Estimated by a model fitted to DFT

* P6/mmm VB2(10-11) on R-3m KLaTe2(11-20): ML-predicted r2SCAN+rVV10 (remark: this method failed a lab check: work of separation) separation work 0.9 J m-2
* LiC (112) deposited on hexagonal MoTe$_2$ (0001): ML-predicted r2SCAN+rVV10 separation work 0.33 J m-2
* TiSi$_2$ (001) (Fddd) deposited on 1T'-MoTe$_2$ (001): ML-predicted r2SCAN+rVV10 separation work 0.87 J m-2
* MgB$_2$ (0001) deposited on SrMg$_2$N$_2$ (0001): ML-predicted r2SCAN+rVV10 (remark: this method failed a lab check: work of separation) separation work 2.81 J m-2
* Fm-3m Rh2P(111) on Fm-3m ThO2(111): ML-predicted r2SCAN+rVV10 (remark: this method failed a lab check: work of separation) separation work 1.32 J m-2
* RuAl (100) deposited on NdSb (100): ML-predicted r2SCAN+rVV10 separation work 3.41 J m-2
* Bi (0001) deposited on δ-NbN (100): ML-predicted r2SCAN+rVV10 separation work 0.81 J m-2
* Nb$_3$S$_4$ (10-10) deposited on SrSnO$_3$ (001): ML-predicted r2SCAN+rVV10 (remark: this method failed a lab check: work of separation) separation work 1.65 J m-2
* Ir (110) deposited on Pd$_2$B (110): ML-predicted r2SCAN+rVV10 separation work 3.85 J m-2
* NdCd (111) deposited on Mo$_2$C (010): ML-predicted r2SCAN+rVV10 separation work 3.49 J m-2
* SrMg$_2$Bi$_2$ (10-11) deposited on HfGeO$_4$ (103): ML-predicted r2SCAN+rVV10 separation work 1.84 J m-2
* fcc Co (110) deposited on RbTbSe$_2$ (10-14): ML-predicted r2SCAN+rVV10 (remark: this method failed a lab check: work of separation) separation work 1.24 J m-2
* MgPd (110) deposited on BeTe (110): ML-predicted r2SCAN+rVV10 (remark: this method failed a lab check: work of separation) separation work 1.09 J m-2
* rhenium trioxide-structured ReO$_3$ (110)/Rh (111) interface: ML-predicted r2SCAN+rVV10 (remark: this method has passed no lab check, and failed one on pairs that react) ideal work of separation (W$_{sep}$) 0.88 J m-2
* P-62m Pt2Ge(10-10) on Fm-3m ZrN(100): ML-predicted r2SCAN+rVV10 separation work 2.64 J m-2
* MoSe$_2$ (0001) deposited on Al$_4$C$_3$ (0001): ML-predicted r2SCAN+rVV10 separation work 0.59 J m-2